Estimates, from a fitted model

# ML-estimated atomic volume [Å³]; ML-estimated energy of formation [eV/atom]; ML-estimated bulk modulus K [GPa]
Be2AlHO4, 7.48 -2.9 149
PAgH2O4, 11.08 -1.5 40.9
Rb3KFeBi3Se8, 31.7 -0.79 24.8
CaNiO7V2, 12.39 -2.4 79
Na2AgP (No. 63), 21.9 -0.38 31.9
LaPCl5O16, 15.39 -0.68 23.5
LiCrEuH2O2, 10.82 -1.7 62
Pr3RuBr3, 30.1 -1.5 35.1
ZrBr4, 33.3 -1.6 10.6
Fe3NiH7NO7, 8.73 -1.1 62
BiC3OFe9H6, 9.40 -0.08 113
KLi2H4O2Cl3, 14.63 -1.6 20.3
Cu2P8Se2.7S0.3Br2, 23.4 -0.25 26.3
BaB9Co2, 9.44 -0.35 180
C10H8F3AgO, 10.70 -0.31 11.9
Y2ScSb3, 27.8 -1.2 61
RbBOF3, 15.38 -2.8 18.9
SiH12N4O3, 8.20 -0.76 20.5
NH4MgCl3, 14.65 -1.1 18.5
Zn7Zr0.75Nb5.25, 16.03 -0.21 150
FeSiW, 12.63 -0.34 251
La5Ti2Cu0.9Ca0.1S5O7, 17.39 -3.0 98
NaAl4Mn2H13, 9.50 -0.19 41.1
TiB6H6Au2O4, 11.58 -0.9 25.2
Ca10Mg2As9, 25.0 -1.2 49.1
Ag0.928Na2.07Tm0.04Y0.96Cl6, 25.3 -2.0 23.5
CsHSe2O6F2, 16.62 -1.2 14.8
Sr3Ta2NiO9, 12.65 -3.1 160
Ti5P4Ru4 (No. 87), 13.83 -1.1 212
Sr3Mn2ErTe9, 30.5 -1.1 39.9
Sr3InAs3, 29.2 -1.1 43.1
Cl6GdRb3, 34.2 -2.4 17.4